Surrogate-model predictions

ML-estimated r²SCAN+rVV10 predicts that a film of Zn(0001) on NbP(001) has a work of separation W_sep of 3.15 J/m^2.

ML-estimated r²SCAN+rVV10 predicts that a film of Ti2GaN(0001) on PrCd(111) has a work of separation W_sep of 2.66 J/m^2.

ML-estimated r²SCAN+rVV10 gives a film of Mn3Ga(001) on Li(100) a work of separation W_sep of 1.93 J/m^2.

ML-estimated r²SCAN+rVV10 gives a film of Ti9Se2(010) on SrGa4(103) a work of separation W_sep of 1.55 J/m^2.

ML-estimated r²SCAN+rVV10 predicts that a film of HfIr3(100) on TiC(100) has a work of separation W_sep of 3.98 J/m^2.

ML-estimated r²SCAN+rVV10 predicts that a film of AlInP2(001) [zincblende (100)] on CaZrO3(010) has a work of separation W_sep of 1.29 J/m^2.

ML-estimated r²SCAN+rVV10 gives a film of FePt(101) on PrBr3(11-20) (remark: this method failed a lab check: work of separation) a work of separation W_sep of 0.57 J/m^2.

ML-estimated r²SCAN+rVV10 gives a film of HfSiO4(100) on Li2AgSb(110) a work of separation W_sep of 0.84 J/m^2.

ML-estimated r²SCAN+rVV10 predicts that a film of Sr2Ge(100) on SiO2(001) [P4_12_12] has a work of separation W_sep of 2.96 J/m^2.

ML-estimated r²SCAN+rVV10 gives a film of TmMg(110) on RbH(110) (remark: this method failed a lab check: work of separation) a work of separation W_sep of 0.88 J/m^2.

ML-estimated r²SCAN+rVV10 gives a film of Sr(0001) on As(0001) a work of separation W_sep of 1.04 J/m^2.

ML-estimated r²SCAN+rVV10 gives P63/mmc C(0001) on C2/c Cu6Sn5(001) a work of separation W_sep of 0.39 J/m^2.

ML-estimated r²SCAN+rVV10 predicts that a film of NbP(001) on Ba2OTe(001) (remark: this method failed a lab check: work of separation) has a work of separation W_sep of 1.17 J/m^2.

ML-estimated r²SCAN+rVV10 gives a film of BaMg2As2(0001) on KLuS2(10-14) a work of separation W_sep of 0.8 J/m^2.

ML-estimated r²SCAN+rVV10 gives a film of Tb(0001) on PdCu3(100) a work of separation W_sep of 3.49 J/m^2.

ML-estimated r²SCAN+rVV10 gives Fd-3m C(100) on C2/m Al2O3(100) a work of separation W_sep of 1.23 J/m^2.